Machine-learning estimates, not calculations

Compound	Functional	Remark	Ideal work of separation (W_sep) [J/m²]
Im-3m Li(111) on P6/mmm ScB2(10-11)	surrogate r2SCAN+rVV10	-	2.04
tetragonal Ta2Se(001)/tetragonal Zr9S2(001) junction	surrogate r2SCAN+rVV10	-	1.64
tetragonal BaAu2O4(112)/orthorhombic Rb2ZnCl4(001) junction	surrogate r2SCAN+rVV10	-	0.7
hexagonal Co(10-10)/TiSi2(010) (Fddd) junction	surrogate r2SCAN+rVV10	-	4.19
rhombohedral LaCuO3(10-14)/cubic SiGe(110) junction	surrogate r2SCAN+rVV10	this method failed a lab check: work of separation	3.67
hexagonal HfB2(10-11)/rhombohedral B6P(10-11) junction	surrogate r2SCAN+rVV10	this method failed a lab check: work of separation	2.91
orthorhombic SnS(100)/trigonal Er2O2Se(0001) junction	surrogate r2SCAN+rVV10	-	0.43
P63/mcm Zr5Ge3(10-10) on I-42d ZnSnAs2(110)	surrogate r2SCAN+rVV10	this method failed a lab check: work of separation	2.54